Surrogate-model predictions

1. hexagonal cobalt(0001) with a VNi3(112) overlayer: estimated r2SCAN+rVV10 interface separation energy 5.29 J/m2
2. I4/m Nb5Se4(110) on I4/mmm MoSi2(001): estimated r2SCAN+rVV10 interface separation energy 1.64 J/m2
3. sodium magnesium fluoride (001) with a titanium(0001) overlayer: estimated r2SCAN+rVV10 (remark: this method failed a lab check: work of separation) interface separation energy 1.12 J/m2
4. DyNiSb(100) with a cubic niobium nitride (100) overlayer: estimated r2SCAN+rVV10 (remark: this method failed a lab check: work of separation) interface separation energy 2.01 J/m2
5. R-3 Mo3Te4(01-12) on Im-3m Mo(100): estimated r2SCAN+rVV10 interface separation energy 2.3 J/m2
6. cadmium tin phosphide (110) with a Ca3SnO(110) overlayer: estimated r2SCAN+rVV10 interface separation energy 1.24 J/m2
7. Ag(111) on LiYF4(112) (scheelite structure): estimated r2SCAN+rVV10 (remark: this method failed a lab check: a work of adhesion's change between two substrates) work of interfacial separation per unit area 0.37 J/m2
8. orthorhombic cesium lead bromide (010) with a tetragonal lead titanate (100) overlayer: estimated r2SCAN+rVV10 interface separation energy 0.99 J/m2
9. bismuth oxyiodide (001) with a cobalt disilicide (110) overlayer: estimated r2SCAN+rVV10 (remark: this method failed a lab check: work of separation) interface separation energy 0.34 J/m2
10. cadmium tin arsenide (101) with a tetragonal molybdenum dioxide (100) overlayer: estimated r2SCAN+rVV10 (remark: this method failed a lab check: work of separation) interface separation energy 0.42 J/m2
11. Pm-3m SrTiO3(110) on Fm-3m Li2Te(111): estimated r2SCAN+rVV10 interface separation energy 0.63 J/m2
12. SrMg(111) with a zirconium diboride (0001) overlayer: estimated r2SCAN+rVV10 interface separation energy 2.93 J/m2
13. hafnium(0001) on top of fluorite-structured calcium fluoride (111): estimated r2SCAN+rVV10 (remark: this method failed a lab check: a work of adhesion's change between two substrates) work of interfacial separation per unit area 0.68 J/m2
14. palladium(110) with an YIr2(110) overlayer: estimated r2SCAN+rVV10 interface separation energy 4.81 J/m2
15. titanium dioxide (100) (P4_2/mnm) with a sodium magnesium fluoride (001) overlayer: estimated r2SCAN+rVV10 interface separation energy 1.42 J/m2
16. K(110) on Sr-ended SrMoO3(001) (cubic perovskite structure): estimated r2SCAN+rVV10 (remark: this method has passed no lab check, and failed one on pairs that react) work of interfacial separation per unit area 0.37 J/m2
17. BaMg2P2(0001) with a LaNi2(111) overlayer: estimated r2SCAN+rVV10 (remark: this method failed a lab check: work of separation) interface separation energy 1.27 J/m2
18. Sr3Ti2O7(001) with an aluminum arsenide (100) overlayer: estimated r2SCAN+rVV10 interface separation energy 1.66 J/m2
19. tantalum nitride (10-11) (P-6m2) with a CuAu(110) overlayer: estimated r2SCAN+rVV10 interface separation energy 3.76 J/m2
20. Sr2In2O5(100) with a nickel antimonide (10-11) overlayer: estimated r2SCAN+rVV10 (remark: this method failed a lab check: work of separation) interface separation energy 1.99 J/m2
21. Fm-3m Au(111) on C2/m CuAl(11-2): estimated r2SCAN+rVV10 interface separation energy 2.68 J/m2
22. Pm-3m NdHg(110) on Pnma Cr3C2(100): estimated r2SCAN+rVV10 interface separation energy 3.17 J/m2
23. silver orthosilicate (110) with a ruthenium dioxide (101) overlayer: estimated r2SCAN+rVV10 (remark: this method failed a lab check: work of separation) interface separation energy 1.12 J/m2
24. barium zincate (10-10) with an aluminum phosphide (111)B overlayer: estimated r2SCAN+rVV10 interface separation energy 1.22 J/m2